Q: What does ML-HSE06 give for the (311) face of zinc technetium oxide Zn6TcO8 in Fm-3m, cubic (from the bulk band edges)?
A: The VBM depth below vacuum is 6.09 eV.

Q: What does ML-r²SCAN+rVV10 give for the (11-1) surface of Mg2ZnCdTe2S2 in C2/c (from the bulk band edges)?
A: The VBM depth below vacuum is 5.81 eV.

Q: What does ML-HSE06 give for the (10-11) face of manganese indium bismuth selenide Mn2InBi3Se8 in R-3m, rhombohedral (from the bulk band edges)?
A: The VBM depth below vacuum is 5.22 eV.

Q: What does ML-HSE06 give for the (100) surface of AgLaF4 in P4/mmm (from the bulk band edges)?
A: The VBM depth below vacuum is 7.27 eV.

Q: What does ML-r2SCAN give for the (101) face of intermetallic Ti2Pd2InBi in I-42d, tetragonal (from the bulk band edges)?
A: The VBM depth below vacuum is 4.27 eV.

Q: What does ML-HSE06 give for the (0001) face of O8PbSe2Tl2 in R-3m, rhombohedral (from the bulk band edges)?
A: The VBM depth below vacuum is 6.59 eV.

Q: What does ML-HSE06 give for the (10-11) face of cesium indium chloride Cs3In2Cl9 in R-3c, rhombohedral (from the bulk band edges)?
A: The VBM depth below vacuum is 8.02 eV.

Q: What does ML-r²SCAN+rVV10 give for the (001) surface of (H3O)PbCl3 in Pnma (from the bulk band edges)?
A: The VBM depth below vacuum is 6.99 eV.

Q: What does ML-r2SCAN give for the (021) surface of BaTm2S4 in Pnma (from the bulk band edges) (remark: 4f levels left out)?
A: The VBM depth below vacuum is 5.71 eV.

Q: What does ML-HSE06 give for the (010) face of AgCaGe2O6 in C2/c, monoclinic (from the bulk band edges)?
A: The VBM depth below vacuum is 7.43 eV.

Task: estimate the ML-HSE06 result for the (10-1) face of yttrium copper molybdenum oxide Y24Cu7MoO48 in P1, triclinic (from the bulk band edges).
Answer: VBM depth below vacuum 5.24 eV

Task: estimate the ML-HSE06 result for the (101) surface of Ba3CO5 in I4/mcm (from the bulk band edges).
Answer: VBM depth below vacuum 4.97 eV

Task: estimate the ML-r²SCAN+rVV10 result for the (110) face of potassium barium magnesium iodide K2BaMgI6 in Cmc2_1, orthorhombic (from the bulk band edges).
Answer: VBM depth below vacuum 6.23 eV

Task: estimate the ML-HSE06 result for the (100) face of GaRb2S5Sb in Pnma, orthorhombic (from the bulk band edges).
Answer: VBM depth below vacuum 5.89 eV

Q: What does ML-r2SCAN give for the (010) face of B2MgO4 in C2/m, monoclinic (from the bulk band edges)?
A: The VBM depth below vacuum is 7.08 eV.

Task: estimate the ML-HSE06 result for the (114) surface of GaAl2As3 in I-4m2 (from the bulk band edges).
Answer: VBM depth below vacuum 5.62 eV

Task: estimate the ML-HSE06 result for the (40-1) face of lanthanum ytterbium copper oxide La3Yb2Cu5O10 in C2/m, monoclinic (from the bulk band edges).
Answer: VBM depth below vacuum 5.41 eV

Q: What does ML-HSE06 give for the (10-11) face of gallium fluoride GaF3 in P-3c1, trigonal (from the bulk band edges)?
A: The VBM depth below vacuum is 12.06 eV.

Task: estimate the ML-r2SCAN result for the (010) face of CeO8Si3 in P-1, triclinic (from the bulk band edges).
Answer: VBM depth below vacuum 8.09 eV

Task: estimate the ML-r²SCAN+rVV10 result for the (211) face of sodium silver arsenide Na2AgAs in Pnma, orthorhombic (from the bulk band edges).
Answer: VBM depth below vacuum 3.64 eV

Q: What does ML-r²SCAN+rVV10 give for the (10-1) face of barium selenide BaSe2 in C2/c, monoclinic (from the bulk band edges)?
A: The VBM depth below vacuum is 4.87 eV.

Task: estimate the ML-r2SCAN result for the (11-26) surface of Sr2Zr3O8 in R3m (from the bulk band edges).
Answer: VBM depth below vacuum 5.74 eV

Q: What does ML-r²SCAN+U give for the (110) face of monoclinic Ba2CoO7Si2 (from the bulk band edges)?
A: The VBM depth below vacuum is 5.29 eV.

Q: What does ML-r2SCAN give for the (10-14) face of Bi2FeInO6 in R-3, rhombohedral (from the bulk band edges)?
A: The VBM depth below vacuum is 6.03 eV.